Machine-learning estimates for possibly hypothetical materials (not first-principles results):

We ran ML-DFT-r2SCAN on CaHgZn2O4 in I-4 and found that its r2SCAN electronic dielectric constant is 5.0.

When Mn8Bi3Ir9O28 in P1 is calculated with ML-HSE06, on the structure from r2SCAN+U+rVV10, the high-frequency relative permittivity is 7.3.

When SrPbGeO4 in P212121 is calculated with ML-DFT-r2SCAN, the high-frequency relative permittivity is 4.0.

When Y4AlInAu2O12 in P-1 is calculated with ML-DFT-HSE06, the high-frequency relative permittivity is 4.5.